Approximate values: calculated results with some random noise added.

For reference, the approximate PBE0 transition level above valence band (+1/0) for the Li-Si pair (Li_Ga–Si_Ga) in β-Ga2O3 is 1.43 eV.
The transition level above valence band (+2/0) for S on O's site next to a vacancy of Si in α-quartz SiO2 (P3221), according to approximate HSE06, is about 4.02 eV.
The predicted transition level above valence band (+1/0) for Nb on Sn's site next to a vacancy of Sn in rutile SnO2 (P42/mnm) (remark: Nb_Sn–v_Sn(+1) can rearrange into a lower defect; the host may rearrange around Nb_Sn–v_Sn(+1); the host may rearrange around Nb_Sn–v_Sn(0); Nb_Sn–v_Sn can rearrange into a lower defect), using approximate PBE0, is about 1.3 eV.
With the approximate HSE06 functional, the transition level above valence band (+2/+1) for Nb on Hf's site next to interstitial H in monoclinic HfO2 (P21/c) works out to 3.5 eV.
The value we adopt for the approximate r2SCAN transition level above valence band (0/-1) of the Ti-Y pair (Ti_Hf–Y_Hf) in ferroelectric orthorhombic HfO2 is about -0.22 eV.
The approximate HSE06 result for the transition level above valence band (+2/+1) of the C-Cu pair (C_Si–Cu_i) in alpha-quartz O2Si (remark: C_Si–Cu_i can rearrange into a lower defect) is about 2.0 eV.
As for the Mg-Zn pair (Mg_Ga–Zn_Ga) in hexagonal GaN, the transition level above valence band (0/-1) with approximate HSE06 comes out at about 0.2 eV.
The predicted transition level above valence band (-3/-4) for Zn on Al's site next to a vacancy of Al in wurtzite AlN (P63mc) (remark: Zn_Al–v_Al(-4) may not be converged; Zn_Al–v_Al can rearrange into a lower defect), using approximate HSE06, is 3.66 eV.
With the approximate HSE06 functional, the transition level above valence band (0/-1) for the F-Li pair (F_O–Li_Ga) in β-Ga2O3 works out to 1.2 eV.
Entry for the C-Zn pair (C_N–Zn_Ga) in wurtzite GaN: approximate HSE06 transition level above valence band (+4/-1) = about 0.9 eV.
For Bi on Ge's site next to a vacancy of Ge in diamond-cubic Ge (Fd-3m), the transition level above valence band (0/-1) at the approximate HSE06 level of theory is 0.2 eV.
